Formula & Method & Remark & Result \\
\hline
junction between β-Al$_x$In$_{1-x}$GaO$_3$ (x = 0.75) and β-(Al$_x$Ga$_{1-x}$)$_2$O$_3$ (x = 0.75), (010) orientation, at the in-plane lattice constant of β-Al$_{0.75}$Ga$_{1.25}$O$_3$ & an ML model of a dielectric-dependent hybrid+SOC & this method failed a lab check & ΔE$_c$ (β-Al$_{1.5}$Ga$_{0.5}$O$_3$ relative to β-Al$_{0.75}$In$_{0.25}$GaO$_3$) 1.05 eV \\
junction between KNbO$_3$ and BaSnO$_3$, (001) orientation, at the in-plane lattice constant of KNbO$_3$ & an ML model of a dielectric-dependent hybrid+SOC & this method failed a lab check & ΔE$_c$ (BaSnO$_3$ relative to KNbO$_3$) 0.23 eV \\